According to ML-HSEsol, LiGaSn2Te3Se3 (No. 12) has an ε(0) of 13.7.
At the ML-r2SCAN and r2SCAN+rVV10 level, Mg4Ti9Cd2Se24 (No. 115) shows an ε(0) of 34.8.
At the ML-r2SCAN+U and HSE06 level, Mg2SnVO6 (P1) shows an ε(0) of 16.1.
According to ML-r2SCAN+rVV10 and HSE06, Mg5InAl9Te20 (Cm) has an ε(0) of 9.1.